Estimates for ideal, clean interfaces

{"formula": "hexagonal Ti₂GaC(0001) on a cubic ZrRu(110) substrate", "xc": "surrogate r2SCAN+rVV10", "work of separation [J/m^2]": 4.54}
{"formula": "tetragonal CuAu(110) on a trigonal BaMg₂Bi₂(0001) substrate", "xc": "surrogate r2SCAN+rVV10", "remark": "this method failed a lab check: work of separation", "work of separation [J/m^2]": 1.5}
{"formula": "I4/m Ga2Te5(101) on P-3m1 La2O2S(01-11)", "xc": "surrogate r2SCAN+rVV10", "work of separation [J/m^2]": 0.36}
{"formula": "C15 PrMg₂(110) on a C15 NdMg₂(110) substrate", "xc": "surrogate r2SCAN+rVV10", "work of separation [J/m^2]": 2.2}
{"formula": "hexagonal Mn₅Ge₃(10-10) on a cubic PbS(100) substrate", "xc": "surrogate r2SCAN+rVV10", "remark": "this method failed a lab check: work of separation", "work of separation [J/m^2]": 1.01}
{"formula": "Pt(111) coating on YF₃(111)", "xc": "surrogate r2SCAN+rVV10", "remark": "this method failed a lab check: a work of adhesion's change between two substrates", "work of separation [J/m^2]": 0.59}
{"formula": "trigonal SiO₂(10-11) on an orthorhombic Si₂CN₄(100) substrate", "xc": "surrogate r2SCAN+rVV10", "work of separation [J/m^2]": 3.27}
{"formula": "cubic TiW(100) [bcc (100)] on a cubic V₃Sb(100) substrate", "xc": "surrogate r2SCAN+rVV10", "work of separation [J/m^2]": 4.18}